Estimated by a model fitted to DFT

{"formula": "hexagonal La2O3", "sg": "P-3m1", "case": "Mo_La-S_O complex", "xc": "ML-HSE06", "remark": "shallow levels aren't counted", "0/-1 ionization level above the VBM [eV]": 4.21}
{"formula": "4H-SiC", "case": "F on C's site next to In on C's site", "xc": "ML-predicted HSE06", "remark": "shallow levels aren't counted", "thermodynamic charge transition level (+3/+2) from the valence band [eV]": 0.23}
{"formula": "c-In2O3", "case": "first-neighbour pair formed by the La-on-In substitution and Al at a site normally held by In", "xc": "ML-estimated HSE06", "neutral complex dissociation energy [eV]": 0.16}
{"formula": "rhombohedral perovskite LaAlO3", "case": "Mo occupying one La site and a single N atom replacing O on neighbouring sites", "xc": "surrogate HSE06", "E_B (neutral) [eV]": 2.29}
{"formula": "θ-Al2O3", "case": "Se_O-V_O pair with charge +2", "xc": "ML-estimated HSE06", "migration energy [eV]": 2.61}
{"formula": "Si2N2O", "sg": "Cmc21", "case": "interstitial Sn atoms with charge 0, orthorhombic", "xc": "estimated HSE06", "activation energy for migration [eV]": 0.8}
{"formula": "diamond-cubic Ge", "sg": "Fd-3m", "case": "Zn on Ge's site next to interstitial H", "xc": "ML-HSE06", "E_B (neutral) [eV]": 1.77}
{"formula": "YOF", "case": "interstitial Br atom [-1], rhombohedral", "xc": "surrogate r2SCAN", "migration energy [eV]": 1.47}
{"formula": "zircon-type HfSiO4", "case": "Cl on O's site next to Ta on Si's site", "xc": "ML-HSE06", "binding energy for Cl_O(-1) + Ta_Si(-3) → Cl_O–Ta_Si(-4) [eV]": 0.59}
{"formula": "HfZrO4", "sg": "Pc", "case": "Y_Hf-Co_i complex, an ordered alloy", "xc": "ML-predicted HSE06", "binding energy (positive if they attract) (Fermi level at the host's own trapped hole's level) [eV]": 0.47}
{"formula": "SiGe, ordered as zinc blende (the real alloy is random)", "case": "Se on Si's site next to Sn on Ge's site", "xc": "ML-predicted HSE06", "remark": "shallow levels aren't counted", "ε(+1/0) above the valence band maximum [eV]": 0.72}
{"formula": "monoclinic ZrO2", "sg": "P21/c", "case": "silicon atom occupying a zirconium site paired with zinc at a zirconium site", "xc": "ML-predicted HSE06", "remark": "shallow levels aren't counted", "(+1/0) level measured from the valence band maximum [eV]": 0.71}
{"formula": "cubic BAs", "sg": "F-43m", "case": "nearest-neighbor pair of an extra, interstitial O atom and Be in place of one B atom", "xc": "surrogate HSE06", "complex binding energy, Be_B(-1) + O_i(0) → Be_B–O_i(-1) [eV]": 0.27}
{"formula": "HfO2", "sg": "Pca21", "case": "P on Hf's site next to Si on Hf's site", "xc": "ML-predicted HSE06", "binding energy associated with P_Hf(-3) + Si_Hf(-2) → P_Hf–Si_Hf(-5) [eV]": 0.22}
{"formula": "ZnTe", "sg": "F-43m", "case": "V_Zn-K_i complex", "xc": "ML-HSE06", "binding energy when E_F lies at mid-gap [eV]": 1.02}
{"formula": "bulk 2H-MoS2", "case": "one F atom in an interstitial position and Cl occupying one S site side by side", "xc": "estimated HSE06", "stabilization energy of the pair in Cl_S(0) + F_i(-1) → Cl_S–F_i(-1) [eV]": 0.26}
{"formula": "cubic ZnSe", "case": "Cl_Se-Hf_Zn pair", "xc": "ML-predicted HSE06", "binding energy (positive if they attract) (between neutral defects) [eV]": 0.42}
{"formula": "rutile TiO2", "sg": "P42/mnm", "case": "interstitial Ni adjacent to one Na atom in an interstitial position", "xc": "ML-HSE06", "remark": "shallow levels aren't counted", "transition level for +2/+1 relative to the VBM [eV]": 2.7}
{"formula": "BN", "sg": "F-43m", "case": "Cd_B-Be_i pair", "xc": "estimated HSE06", "reaction energy gain for Cd_B(-1) + Be_i(0) → Cd_B–Be_i(-1) [eV]": 0.89}
{"formula": "2H-WS2", "sg": "P63/mmc", "case": "Ca_W substitutional defect adjacent to substitutional Mn on the W site", "xc": "ML-estimated HSE06", "binding energy with the Fermi level at the valence band's top [eV]": 0.64}
{"formula": "rutile SnO2", "case": "Zr on Sn's site next to interstitial Co", "xc": "ML-estimated HSE06", "remark": "shallow levels aren't counted", "ε(+3/+2) − E_V [eV]": 0.65}
{"formula": "fluorite CeO2", "case": "Mg_Ce substitutional defect and Sc occupying one Ce site on neighbouring sites", "xc": "surrogate HSE06", "remark": "shallow levels aren't counted", "ε(+1/0) referenced to the valence band edge [eV]": 0.89}
{"formula": "β-Si3N4", "case": "interstitial H next to interstitial K", "xc": "ML-HSE06", "binding energy of the complex formed via H_i(-1) + K_i(-1) → H_i–K_i(-2) [eV]": 0.02}
{"formula": "zircon, ZrSiO4", "case": "substitutional magnesium on the zirconium sublattice next to tantalum replacing a silicon atom", "xc": "surrogate HSE06", "binding energy evaluated at mid-gap [eV]": 1.04}
{"formula": "rock-salt MgO", "case": "Ti substituting for Mg directly beside the Nb_Mg substitutional defect", "xc": "ML-estimated HSE06", "remark": "shallow levels aren't counted", "location of ε(0/-1) above the valence band edge [eV]": 6.39}
{"formula": "orthorhombic YF3", "case": "interstitial B atoms with charge +3", "xc": "estimated r2SCAN", "long-range migration barrier [eV]": 1.09}
{"formula": "rutile GeO2", "sg": "P42/mnm", "case": "W occupying one Ge site next to Hf occupying one Ge site", "xc": "ML-predicted HSE06", "remark": "shallow levels aren't counted", "energy of the +2/+1 transition above the valence band top [eV]": 2.61}
{"formula": "diamond (C)", "case": "Mg substituting for C paired with a Sr_C substitution", "xc": "ML-estimated HSE06", "binding energy with the Fermi level at the valence band's top [eV]": 6.43}
{"formula": "zinc-blende InP", "case": "W on In's site next to interstitial Ni", "xc": "estimated HSE06", "binding energy with pair and constituents neutral [eV]": 0.38}
{"formula": "zinc-blende CdTe", "sg": "F-43m", "case": "substitutional Re on the Cd sublattice paired with a Ni interstitial", "xc": "ML-HSE06", "stabilization energy of the pair in Re_Cd(0) + Ni_i(0) → Re_Cd–Ni_i(0) [eV]": 0.27}
{"formula": "diamond cubic Si", "sg": "Fd-3m", "case": "extra, interstitial Mn atom beside a Fe_i interstitial", "xc": "ML-HSE06", "fixed-charge binding energy for Fe_i(+1) + Mn_i(+1) → Fe_i–Mn_i(+2) [eV]": 0.24}
{"formula": "crystalline InGaZnO4, with Ga and Zn ordered in rows", "case": "P on the O site beside a Mg_Zn substitution", "xc": "estimated HSE06", "binding energy (positive if they attract) (Fermi level at the conduction band's bottom) [eV]": -0.25}